ML-DFT-r2SCAN predicts that PdCu2Ag (Cmmm) has an absorptive part of the interband relative permittivity at 3 eV of 8.
ML-DFT-r2SCAN predicts that monoclinic intermetallic MgPdAu₄ (C2/m) has an absorptive part of the interband relative permittivity at 3 eV of 9.